Approximate values: calculated results with some random noise added.

If approximate r2SCAN+rVV10 with HSE06 band edges is used for the SnS/In2Se3-oct vdW heterojunction (remark: unreliable, as it has next to no gap), the resulting band offset CBM(SnS) − CBM(In2Se3-oct) is 1.8 eV.
[approximate r2SCAN+rVV10] The work of separation without relaxation for the TiSe2/1L-α-In2Se3 (octahedral In down) contact is 0.0 J m⁻².
Using approximate r2SCAN+rVV10 with HSE06 band edges, we find that the band offset VBM(HfNI) − VBM(InSe) for the InSe/HfNI vdW heterojunction (remark: this method failed a lab check: barrier for holes) is about 1.8 eV.
Next is interstitial Cu at the In0.5Al0.5As/In0.5Ga0.5As(001) interface (0.72 × 10¹⁴ atoms per square centimeter), where approximate DFT (r2SCAN) puts the E(solute at interface) − E(solute in bulk In0.5Ga0.5As) at -0.01 eV.
The predicted upper limit on E_mig for 3D diffusion for iron interstitial migration in gallium nitride GaN (charge state +2, unpaired electrons: 4), using approximate DFT (r2SCAN), is 1.54 eV.
If you need the charge-state transition level (2+/1+) referenced to the VBM for copper incorporated on the zinc sublattice adjacent to an oxygen-site vacancy in zinc oxide ZnO, approximate DFT (r2SCAN) gives about 0.62 eV.
Turning to Al substituting for Si in plane 4 (site 4, 4 Si neighbors) at the a-Ti0.33Si0.67/Si interface, sample 2, the approximate HSE06 with spin–orbit coupling electron Schottky barrier shift ΔφBn amounts to 0.8 eV.
The pairing energy for EF at midgap (positive means attraction) obtained with approximate hybrid DFT (HSE06) for an oxygen self-interstitial adjacent to an oxygen self-interstitial in corundum (Al2O3) is 0.5 eV.
Approximate r2SCAN+rVV10 with HSE06 band edges puts the band offset VBM(InSe) − VBM(Bi2Te3) for the Bi2Te3/InSe vdW heterojunction (remark: this method failed a lab check: barrier for holes) at -0.35 eV.
